Values estimated by a neural network for materials that may not exist

[an ML model of the study of adsorption in HSE06 (starting from r2SCAN's structures)] SrB6 (space group Pm-3m), (111) surface: HSE06 adsorption energy of H = -0.9 eV